## tetragonal La3Yb4Ni4 (space group P-4n2)
ML-r²SCAN results
T_Debye: 164 K

## orthorhombic LiLaSn2 (space group Cmcm)
ML-r²SCAN results
C_abs/V of a small sphere in water (400–700 nm): 14.6 μm²/μm³

## cubic K3Se2Sr3Nb4Mo4O24 (space group P-43m)
ML-r²SCAN results
absolute value of the spin polarization at E_F: 29.5 %

## trigonal Ba3SrMg8 (space group P3m1)
ML-r²SCAN results
minimum principal-axis bare plasma energy ħω_p,min: 2.47 eV